A fitted model's guesses for real and hypothetical materials (not simulated directly).

Formula	Space group	Method	Result
intermetallic V11Rh	Immm, no. 71	ML-DFT (r2SCAN)	ωp 5.44 eV
Sc7Cu6SnPd12	P4/m	ML-DFT (r2SCAN)	ωp 3.71 eV
Sr8P4Pd7Au	P4mm, no. 99	ML-DFT (r2SCAN)	ωp 2.66 eV
hafnium zirconium palladium nitride Hf4Zr5PdN6	P4/mmm, no. 123	ML-DFT (r2SCAN)	ωp 4.36 eV
CoOs3Si4	R3	ML-DFT (r2SCAN)	ωp 2.01 eV
La16ZrAl2Zn4	P-62m	ML-DFT (r2SCAN)	ωp 1.84 eV
Ni5Pd2	Ibam	ML-DFT (r2SCAN)	ωp 5.51 eV
barium indium cobalt selenide Ba3InCo2Se9	R-3, no. 148	ML-DFT (r2SCAN)	ωp 1.34 eV
intermetallic MgPtZn4	F-43m, no. 216	ML-DFT (r2SCAN)	ωp 3.30 eV
LaY2Zn3SbPt2	R3m, no. 160	ML-DFT (r2SCAN)	ωp 2.88 eV
Hg3Ni9Te2Se9	I4/mmm, no. 139	ML-r2SCAN+rVV10	ωp 2.41 eV
scandium zirconium nitride ScZr7N8	C2/m, no. 12	ML-r2SCAN+rVV10	ωp 6.70 eV
Hf3S	R-3c	ML-r2SCAN, from the Fermi surface	directionally averaged Drude plasma energy 2.28 eV
intermetallic Sc5Ga3	P63/mcm, no. 193	ML-DFT (r2SCAN)	ωp 1.74 eV
intermetallic SrCo2Ru	R-3m, no. 166	ML-DFT (r2SCAN)	ωp 3.05 eV
MgCu4Al	F-43m	ML-DFT (r2SCAN)	ωp 7.14 eV
Au3Pd3Cu3In2Sc	I-4m2, no. 119	ML-DFT (r2SCAN)	ωp 5.23 eV
Sc6Ga5Si2Ag2	Immm, no. 71	ML-DFT (r2SCAN)	ωp 2.40 eV
Ca8Sb5Te	I-4, no. 82	ML-r2SCAN+rVV10	ωp 1.62 eV
Ti2FeCo2Rh	P-3m1	ML-DFT (r2SCAN)	ωp 2.98 eV
intermetallic V3Pt	Pm-3n, no. 223	ML-DFT (r2SCAN)	ωp 2.56 eV
intermetallic Ta2Ti2Mo3Rh	P1, no. 1	ML-DFT (r2SCAN)	ωp 4.42 eV
AgTaMgLa18Se19	P4mm, no. 99	ML-r2SCAN+rVV10	ωp 2.39 eV
HfZrZnSb	P-3m1	ML-DFT (r2SCAN)	ωp 3.10 eV
Mn2AlV	Pmm2	ML-DFT (r2SCAN)	ωp 3.39 eV
Pd4Ir6Co2Sc9Ca3	R3m, no. 160	ML-DFT (r2SCAN)	ωp 2.46 eV
hafnium ruthenium boride Hf2RuB2	P4/mbm, no. 127	ML-DFT (r2SCAN)	ωp 3.20 eV
intermetallic La11NiAg4Rh5	I422, no. 97	ML-DFT (r2SCAN)	ωp 2.32 eV
MgIrGa	Pnma	ML-DFT (r2SCAN)	ωp 4.94 eV
HfGeH	C2/m, no. 12	ML-DFT (r2SCAN)	ωp 3.78 eV
intermetallic CoLiCu11	C2/m, no. 12	ML-DFT (r2SCAN)	ωp 4.72 eV
AlV12Cu3GeAu7	R3, no. 146	ML-DFT (r2SCAN)	ωp 1.72 eV